ML estimates for materials that may not exist:

At the ML-r²SCAN+rVV10 with HSE06 band edges level, a Ca3GeO(001)/Ge(100) junction, coincidence cell 2 shows a valence band lineup (Ca3GeO measured from Ge) of 0.18 eV.
According to ML-DFT (r2SCAN), the (11-1) surface of Ba7CdS24Zn16 in Pm has a surface energy γ of 0.53 J/m².
At the ML-r²SCAN+rVV10 with HSE06 band edges level, a Sr vacancy in GaGePSr2 in P2_1/m (defect formation energy minimized over growth conditions) (remark: further charges may be stable) shows a formation energy (EF = Eg/2) of 2.90 eV.
At the ML-r²SCAN+rVV10 level, Ba2F3O3Sb in P-1 shows a modulus of rigidity of 31.8 GPa.
At the ML-r²SCAN+rVV10 with HSE06 band edges level, the NiTe2/monolayer InSe contact (remark: this method failed a lab check) shows an n-type Schottky barrier of 0.55 eV.
At the ML-DFT (r2SCAN) level, the (100) surface of DyN2Zr3 in P2_1/c shows a surface energy γ of 1.71 J/m².
At the ML-DFT (r2SCAN) level, VSn2 on N-terminated diamond(001) shows a specific interfacial energy of 3.07 J/m².
At the ML-DFT (r2SCAN) level, Ca12Ir2RhSr3 in P3 shows a compression modulus of 20.8 GPa.